Estimated by a model fitted to DFT

compound, functional, remark, result
hexagonal MoC (10-10)/cubic CsH (100) interface, ML-r2SCAN+rVV10, this method failed a lab check: work of separation, interface separation energy 0.56 J m-2
rhombohedral Bi4Se3 (0001)/rhombohedral MgTiO3 (0001) interface, ML-r2SCAN+rVV10, this method failed a lab check: work of separation, interface separation energy 0.4 J m-2
tetragonal V5Si3 (110)/hexagonal TaSi2 (10-10) interface, ML-r2SCAN+rVV10, -, interface separation energy 4.33 J m-2
orthorhombic SrSnO3 (101)/tetragonal BaWO4 (001) interface, ML-r2SCAN+rVV10, -, interface separation energy 0.94 J m-2
D03 LaMg3 (111)/cubic TiIr3 (110) interface, ML-r2SCAN+rVV10, -, interface separation energy 4.06 J m-2
cubic SrHg (110)/tetragonal RuIn3 (101) interface, ML-r2SCAN+rVV10, this method failed a lab check: work of separation, interface separation energy 1.61 J m-2
Pu2C3-type Y2C3 (100)/rhombohedral Ni3S2 (10-11) interface, ML-r2SCAN+rVV10, -, interface separation energy 2.21 J m-2
TaN (11-20) (P-6m2)/tetragonal AgGaSe2 (103) interface, ML-r2SCAN+rVV10, this method failed a lab check: work of separation, interface separation energy 1.93 J m-2
cubic Nb3Al2C (100)/tetragonal NbAs (001) interface, ML-r2SCAN+rVV10, -, interface separation energy 4.54 J m-2
bcc Nb (110)/monoclinic Sc2Si2O7 (010) interface, ML-r2SCAN+rVV10, this method failed a lab check: work of separation, interface separation energy 1.48 J m-2
cubic Co2MnGa (100)/orthorhombic Y3GaO6 (110) interface, ML-r2SCAN+rVV10, this method failed a lab check: work of separation, interface separation energy 1.45 J m-2
Al(111) on SiC(110) (zinc blende structure), ML-r2SCAN+rVV10, this method failed its lab check, work of interfacial separation per unit area 2.59 J m-2
monoclinic TaAs2 (10-1)/hexagonal Zr (0001) interface, ML-r2SCAN+rVV10, -, interface separation energy 3.27 J m-2
cubic VH2 (111)/cubic KBr (110) interface, ML-r2SCAN+rVV10, this method failed a lab check: work of separation, interface separation energy 0.25 J m-2
tetragonal NbP (001)/tetragonal SnO2 (110) interface, ML-r2SCAN+rVV10, this method failed a lab check: work of separation, interface separation energy 3.58 J m-2
half-Heusler LiAlGe (110)/monoclinic As2S3 (010) interface, ML-r2SCAN+rVV10, -, interface separation energy 0.8 J m-2
Fd-3m LaNi2(111) on R-3m B6O(10-11), ML-r2SCAN+rVV10, this method failed a lab check: work of separation, interface separation energy 3.88 J m-2
Pm-3m Ti3AlC(100) on Fm-3m CaS(100), ML-r2SCAN+rVV10, this method failed a lab check: work of separation, interface separation energy 1.41 J m-2
cubic La (100)/tetragonal PrOCl (001) interface, ML-r2SCAN+rVV10, this method failed a lab check: work of separation, interface separation energy 0.67 J m-2
cubic PdCu3 (100)/tetragonal Ba2ZrO4 (001) interface, ML-r2SCAN+rVV10, this method failed a lab check: work of separation, interface separation energy 1.05 J m-2
rhombohedral InF3 (10-14)/orthorhombic GeF2 (100) interface, ML-r2SCAN+rVV10, -, interface separation energy 0.97 J m-2
cubic LaH2 (111)/cubic HfO2 (111) interface, ML-r2SCAN+rVV10, this method failed a lab check: work of separation, interface separation energy 1.05 J m-2
R-3m PdCoO2(01-12) on Imm2 Cu2GeTe3(010), ML-r2SCAN+rVV10, -, interface separation energy 1.13 J m-2
cubic Dy2O3 (110)/sulvanite-type Cu3VSe4 (110) interface, ML-r2SCAN+rVV10, -, interface separation energy 0.93 J m-2
cubic TmAu (111)/TaN (10-10) (P-62m) interface, ML-r2SCAN+rVV10, -, interface separation energy 3.59 J m-2
hexagonal CaAgP (10-10)/hexagonal InN (0001)A interface, ML-r2SCAN+rVV10, -, interface separation energy 1.97 J m-2
trigonal TiTe2 (0001)/cementite-type Cr3C (001) interface, ML-r2SCAN+rVV10, -, interface separation energy 2.04 J m-2
cubic TiC (100)/cubic CoSi (100) interface, ML-r2SCAN+rVV10, -, interface separation energy 3.4 J m-2
Pm-3n Mo3Ga(100) on Pca21 HfO2(100), ML-r2SCAN+rVV10, this method failed a lab check: work of separation, interface separation energy 2.07 J m-2
tetragonal HgI2 (001)/tetragonal AlGaAs2 (100) [zincblende (110)] interface, ML-r2SCAN+rVV10, -, interface separation energy 0.19 J m-2
L12 CuAu3 (100)/L10 NbIr (101) interface, ML-r2SCAN+rVV10, -, interface separation energy 3.55 J m-2
cubic LaPb3 (100)/cubic Si (100) interface, ML-r2SCAN+rVV10, this method failed a lab check: work of separation, interface separation energy 1.66 J m-2